Surrogate-model predictions

| Formula | Theory | Remark | Work per unit area to separate the interface into two free surfaces [J/m^2] |
|---|---|---|---|
| P-3m1 ZrTe2(0001) covered by R-3m Pt3Te4(0001) | ML-r²SCAN+rVV10 | - | 0.44 |
| P4/nmm LiOH(001) covered by Im-3m Li(110) | ML-r²SCAN+rVV10 | this method failed a lab check: work of separation | 0.39 |
| Pm-3m Cu3Au(110) covered by Cmcm TiSi2(010) | ML-r²SCAN+rVV10 | - | 3.57 |
| Cmcm Ca3VN3(100) covered by P-62m SrAs(10-10) | ML-r²SCAN+rVV10 | - | 0.8 |
| Fm-3m YSe(100) covered by P42/mnm TaO2(100) | ML-r²SCAN+rVV10 | - | 1.17 |
| Fd-3m YIr2(110) on P-62m Pt2Ge(10-10) | ML-r²SCAN+rVV10 | - | 3.91 |
| P-6m2 WN(0001) on P2/c YTaO4(001) | ML-r²SCAN+rVV10 | this method failed a lab check: work of separation | 2.36 |
| P213 PtAl(110) on Fm-3m SrCl2(110) | ML-r²SCAN+rVV10 | this method failed a lab check: work of separation | 0.87 |
| Fm-3m LaBi(100) on Fd-3m Ge(110) | ML-r²SCAN+rVV10 | this method failed a lab check: work of separation | 1.2 |
| P63/mmc Hf2S(0001) covered by P21/c MoO2(10-1) | ML-r²SCAN+rVV10 | - | 4.55 |
| P-3m1 CaMg2Sb2(0001) covered by Fm-3m Cu(111) | ML-r²SCAN+rVV10 | this method failed a lab check: work of separation | 1.45 |
| Cmcm ZrGe2(010) covered by Fd-3m LiGa(100) | ML-r²SCAN+rVV10 | - | 1.99 |
| P63/mmc La(0001) covered by Fddd TiGe2(010) | ML-r²SCAN+rVV10 | - | 2.35 |
| Pnma TiB(001) on F-43m CdS(100) | ML-r²SCAN+rVV10 | this method failed a lab check: work of separation | 2.82 |
| P63/mcm Zr5Si3(0001) covered by P6/mmm NbAu2(11-20) | ML-r²SCAN+rVV10 | - | 3.54 |
| Pm-3m TiRe(110) covered by C2/m CuAl(11-2) | ML-r²SCAN+rVV10 | - | 4.22 |